Estimates for ideal, clean interfaces

pentamolybdenum trisilicide (110)/Pd3Sn (110) junction / ML-estimated r²SCAN+rVV10 / W_sep: 3.87 J m-2
lanthanum monosulfide (100)/KSnAs (10-10) junction / ML-estimated r²SCAN+rVV10 (remark: this method failed a lab check: work of separation) / W_sep: 0.9 J m-2
barium peroxide (001)/beryllium oxide (10-10) junction / ML-estimated r²SCAN+rVV10 / W_sep: 0.51 J m-2
KTbS2 (10-14)/lithium hydride (100) junction / ML-estimated r²SCAN+rVV10 / W_sep: 0.39 J m-2
yttrium tetraboride (100)/barium molybdate (112) junction / ML-estimated r²SCAN+rVV10 (remark: this method failed a lab check: work of separation) / W_sep: 1.21 J m-2
ruthenium dioxide (101)/strontium (10-11) junction / ML-estimated r²SCAN+rVV10 / W_sep: 2.9 J m-2
tantalum arsenide (001)/palladium monotelluride (10-10) junction / ML-estimated r²SCAN+rVV10 / W_sep: 2.81 J m-2
dinickel silicide (100)/calcium molybdate (112) junction / ML-estimated r²SCAN+rVV10 (remark: this method failed a lab check: work of separation) / W_sep: 1.19 J m-2
MnIr (101)/tin selenide (100) (Pnma) junction / ML-estimated r²SCAN+rVV10 (remark: this method failed a lab check: work of separation) / W_sep: 1.58 J m-2
lithium (110)/rutile-type germanium dioxide (101) stack / ML-estimated r²SCAN+rVV10 (remark: this method failed a lab check: a work of adhesion's change between two substrates) / W_sep: 3.55 J m-2
titanium aluminide (101)/yttrium tantalate (−111) stack / ML-estimated r²SCAN+rVV10 (remark: this method failed a lab check: a work of adhesion's change between two substrates) / W_sep: 1.52 J m-2
calcium bromide (100)/Ba2ZnN2 (101) junction / ML-estimated r²SCAN+rVV10 / W_sep: 0.32 J m-2
VNi3 (001)/boron phosphide (110) junction / ML-estimated r²SCAN+rVV10 (remark: this method failed a lab check: work of separation) / W_sep: 3.61 J m-2
monoclinic molybdenum dioxide (010)/rubidium chloride (100) junction / ML-estimated r²SCAN+rVV10 (remark: this method failed a lab check: work of separation) / W_sep: 0.3 J m-2
barium trisulfide (100)/ditellurium pentoxide (10-1) junction / ML-estimated r²SCAN+rVV10 / W_sep: 0.81 J m-2
YPt2 (100)/niobium arsenide (001) junction / ML-estimated r²SCAN+rVV10 / W_sep: 3.51 J m-2